Estimates, from a fitted model

For each compound: ML-estimated energy of formation [eV/atom]; ML-estimated linear thermal expansion coefficient [10⁻⁶/K]; ML-estimated atomic volume Ω [Å³ per atom]; ML-estimated T_m [K]
SI: 0.05 36.5 34.6 350
Ga<sub>3</sub>CuY: -0.51 15.6 17.69 1150
Tl3GaS: -0.22 18.2 26.9 613
Sc<sub>5</sub>C<sub>3</sub>: -0.72 8.5 16.22 2166
CaHNO: -1.46 16.9 11.66 921
PbK<sub>2</sub>F<sub>6</sub>: -2.57 32.1 15.77 846
ErNaF<sub>4</sub>: -4.00 17.3 12.63 1176
Cd<sub>2</sub>Pr<sub>3</sub>: -0.31 14.9 30.0 1089
CeC: -0.47 9.1 18.91 2133
SbSF: -1.20 20.2 20.9 707
AlCl6Y: -2.25 25.1 27.4 659
TbLiCs<sub>2</sub>F<sub>6</sub>: -3.62 32.9 17.65 1095
Fe5In3: 0.02 16.6 15.88 1283
NiHBrO: -0.97 18.5 13.91 921
CoO<sub>0.05</sub>S<sub>1.83</sub>: -0.54 12.8 14.36 1311
Ge<sub>3</sub>Lu<sub>4</sub>O<sub>20</sub>Si<sub>4</sub>: -3.11 5.2 11.29 1828